Machine-learning estimates, not calculations

We ran estimated HSE06 hybrid DFT on a nearest-neighbor N_i–Lu_Ti pair in anatase titanium(IV) oxide (remark: shallow levels aren't counted) and found that its donor ionization energy (+/0) is 1.39 eV.
We ran surrogate HSE06 hybrid DFT on As on Si's site next to Mg on Si's site in 4H-SiC (P63mc) (remark: shallow levels aren't counted) and found that its E_CBM - E(0/-) is 2.34 eV.